Estimates, from a fitted model

Table. ML-estimated band gap [electron volts].
Cs₂MgHf₃Se₈: 1.66
Li₂C₀.₉₉Sb₀.₀₁O₃: 6.71
K5Na3Sm2Zn3Te10: 1.91
Sr₂Os₂O₇: 0.22
Na₂Cd₃Sn₂Se₈: 2.00
CsPr₂Na₃Te₅: 1.72
Ag₃SBr₀.₇I₀.₃: 1.04
CoBr2O6 [P21]: 3.70
K₂Ga₂SiS₆: 3.60
K₃MoS₃F₃: 2.48
Zn₀.₃₁Hg₀.₆₉Se: 0.50
Sn0.9In0.1S: 1.10
CuIn5O8: 2.04
Ta₂Ca₃O₈: 4.76
CsGdO2: 4.41
Ce₃.₈₈Nd₀.₁₂Se₃O₄: 1.65
TlBaBr₃: 3.68
Sr₃W₂Se₇: 0.86
BiCo₀.₆Ir₀.₄O₃: 0.93
Ba₄Sn₃Se₉Br₂: 1.82
BaV₂Ni₁.₉Zn₀.₁O₈: 2.13
Tm(AgS)3: 1.72
PrDyHo₃SbO₆: 1.47
Ge₀.₈₅Ti₀.₁₅O₂: 4.00
ZnAg₂SnCdS₅: 1.85
CuAlOTe0.9Os0.1: 1.34
Hg₃AsSe₃.₇₆S₀.₂₄Br: 2.13
LiAl₂Ag₀.₁₅Cu₀.₈₅S₄: 3.64
hexagonal K₂Ba₃C₃O₉F₂ [P6₃/mmc, No. 194]: 6.10
In₁.₉₃Cu₀.₀₇S₂.₇: 1.87
Rb3K(MoO4)2: 4.76
NaGdGe₀.₁₅S₂.₈₅: 2.54